Neural-network predictions for materials that may not exist:

rhombohedral Rb2Sr(SeO4)2 in No. 166, interchange of one Sr atom and one Rb atom, charge: 0; ML-DFT (r2SCAN); energy to exchange two nearby atoms 1.10 eV
MgSSe (Se content 6.25%)/InP interface, strained to InP (001); ML-HSE06 with spin–orbit coupling (remark: this method failed a lab check); electron barrier from the first layer into the second -0.93 eV